# Surrogate-model predictions for materials that may not exist (not calculations)

an ML model of a learned potential run on Ge42Sb25Se33 glass finished: mass density (ρ) = 5.1 g cm⁻³
ML-r2SCAN meta-GGA run on Tb2CuSi4O12 (space group P-1), (010) surface finished: E_surf = 0.9 J/m^2
ML-r2SCAN meta-GGA run on trigonal Ni2F (space group P-3m1, trigonal), pair of Ni_F and F_Ni antisite defects, charge: 0 finished: defect formation energy E_form of a closely spaced antisite pair = 1.6 eV
ML-r2SCAN+rVV10 with HSE06 band edges run on SrZn2As2 (0001) [P-3m1] on germanium (110) [Fd-3m], fit 2 finished: valence band offset Ev(film) − Ev(substrate) = -0.4 eV